Approximate values from a learned model for real and hypothetical materials (not first-principles results).

CaMgAu₂ [Pmmn] / ML-DFT (r2SCAN) / imaginary part of the interband dielectric function at 3 eV 4.02
TiPd₄Al₃ [Cmmm] / ML-DFT (r2SCAN) / ω_p,min 3.30 eV